Estimated by a model fitted to DFT

- cubic diamond (C), Co atom at an interstitial site paired with a Cu atom at an interstitial site: ML-predicted HSE06 binding energy with the Fermi level at the valence band's top -0.77 eV
- θ-Al2O3, Co at an interstitial site with substitutional C on the O site as its nearest neighbour: ML-estimated HSE06 neutral-state association energy 3.5 eV
- BAs in F-43m, interstitial Cr atom [+1], zinc-blende: ML-predicted HSE06 migration barrier 1.97 eV
- monoclinic HfO2, In on Hf's site next to Nb on Hf's site: ML-HSE06 (remark: shallow levels aren't counted) ε(0/-1) − E_V 4.02 eV
- fluorite CaF2, La on Ca's site next to Sn on Ca's site: ML-estimated HSE06 binding energy (positive if they attract) (between neutral defects) 1.29 eV
- In2O3, Pd atom at an interstitial site in charge state +1, bixbyite: ML-predicted r2SCAN migration barrier 0.71 eV
- rutile SnO2, Li-on-Sn substitution immediately neighbouring Sb on the Sn sublattice: ML-estimated HSE06 binding energy (positive if they attract) (Li_Sn(-3) + Sb_Sn(+1) → Li_Sn–Sb_Sn(-2)) 1.42 eV
- wurtzite BeO in P63mc, nearest-neighbor pair of interstitial O and a Na_Be substitution: ML-HSE06 (remark: shallow levels aren't counted) ε(0/-1) measured down from the conduction band edge 7.51 eV
- diamond cubic Si in Fd-3m, N at a site normally held by Si immediately neighbouring one Mn atom in an interstitial position: ML-estimated HSE06 (remark: shallow levels aren't counted) +1/0 level relative to the VBM 0.54 eV
- hafnon, HfSiO4, one Zr atom in place of a host Hf atom paired with substitutional Al on the Si site at nearest-neighbour distance: ML-predicted HSE06 binding energy (positive if they attract) (Al_Si(-1) + Zr_Hf(0) → Al_Si–Zr_Hf(-1)) 0.07 eV
- wurtzite AlN, Mn substituting for Al next to Si substituting for N: surrogate HSE06 pair binding energy at total charge 0 1.73 eV
- wurtzite GaN in P63mc, F_N-Cl_i pair: ML-estimated HSE06 complex binding energy for total charge +3 -0.68 eV
- monoclinic ZrO2 in P21/c, W_Zr substitutional defect adjacent to the Sc-on-Zr substitution: ML-predicted HSE06 binding energy (positive if they attract) (Fermi level at the conduction band's bottom) -0.13 eV
- SiGe, Al in interstitial configuration carrying total charge +3, ordered zinc-blende: estimated HSE06 migration barrier 0.96 eV
- Hf0.5Zr0.5O2 in hafnia's polar orthorhombic form, with Hf and Zr in alternate (001) planes, complex of substitutional magnesium on the zirconium sublattice and a vacancy on the oxygen site: surrogate HSE06 pair binding energy at total charge -2 0.06 eV
- rhombohedral LaAlO3, complex of substitutional C on the La sublattice and an Y atom occupying a La site: surrogate HSE06 reaction energy gain for C_La(-3) + Y_La(0) → C_La–Y_La(-3) 0.3 eV
- 4H-SiC, complex formed by Mg incorporated on the Si sublattice and a vanadium interstitial defect: ML-predicted HSE06 (remark: shallow levels aren't counted) transition level above valence band (+2/+1) 0.15 eV
- beta-Si3N4, As substituting for Si paired with the Li_Si substitutional defect at nearest-neighbour distance: surrogate HSE06 binding energy evaluated at mid-gap 2.07 eV
- low quartz (SiO2), P occupying one Si site as a nearest neighbour of one Li atom in an interstitial position: ML-estimated HSE06 binding energy of the complex formed via P_Si(+1) + Li_i(+1) → P_Si–Li_i(+2) -1.33 eV
- rock-salt MgO, extra Cu atom between lattice sites paired with substitutional F on the O site at nearest-neighbour distance: ML-estimated HSE06 binding energy in the neutral charge state 2.11 eV
- ZnTe, -2 state of mobile interstitial C, zinc-blende: ML-r2SCAN long-range migration barrier 0.84 eV
- hexagonal La2O3, nearest-neighbor pair of cadmium in place of one lanthanum atom and a C_La substitution: ML-predicted HSE06 neutral complex dissociation energy 4.63 eV
- diamond-cubic Ge in Fd-3m, 1NN complex of interstitial Ni with Si occupying one Ge site: ML-HSE06 E_B (neutral) 0.1 eV
- wurtzite ZnO, Ga_Zn-Ge_Zn complex: surrogate HSE06 binding energy (attraction positive) for Ga_Zn(+1) + Ge_Zn(+1) → Ga_Zn–Ge_Zn(+2) -0.53 eV